Estimates for ideal, clean interfaces

ML-predicted r2SCAN+rVV10 predicts that NbP (101) [I4<sub>1</sub>md] deposited on Co<sub>2</sub>FeAl (110) [Fm-3m] has a work per unit area to separate the interface into two free surfaces of 3.51 J/m².
ML-predicted r2SCAN+rVV10 predicts that the CuZn (110)–Mo<sub>2</sub>C (110) interface (remark: this method has passed no lab check, and failed one on pairs that react) has a reversible work per unit area to separate the interface into two free surfaces of 3.24 J/m².
ML-predicted r2SCAN+rVV10 predicts that Cu<sub>6</sub>Sn<sub>5</sub> (100) [C2/c] deposited on Sc<sub>4</sub>C<sub>3</sub> (110) [I-43d] (remark: this method failed a lab check: work of separation) has a work per unit area to separate the interface into two free surfaces of 2.4 J/m².
ML-predicted r2SCAN+rVV10 predicts that the Na (110)–NiSi<sub>2</sub> (111) interface (remark: this method has passed no lab check, and failed one on pairs that react) has a reversible work per unit area to separate the interface into two free surfaces of 1.46 J/m².
ML-predicted r2SCAN+rVV10 predicts that MoP (10-11) [P-6m2] deposited on SnS (100) [Pnma] (remark: this method failed a lab check: work of separation) has a work per unit area to separate the interface into two free surfaces of 1.46 J/m².
ML-predicted r2SCAN+rVV10 gives Ta<sub>2</sub>C (0001) [P-3m1] deposited on GaN (111)A [F-43m] (remark: this method failed a lab check: work of separation) a work per unit area to separate the interface into two free surfaces of 5.3 J/m².
ML-predicted r2SCAN+rVV10 predicts that the Rh (111)–Ni<sub>2</sub>Si (100) interface (remark: this method has passed no lab check, and failed one on pairs that react) has a reversible work per unit area to separate the interface into two free surfaces of 4.3 J/m².
ML-predicted r2SCAN+rVV10 gives the V (110)–CaWO<sub>4</sub> (112) interface (remark: this method failed a lab check: a work of adhesion's change between two substrates) a reversible work per unit area to separate the interface into two free surfaces of 1.75 J/m².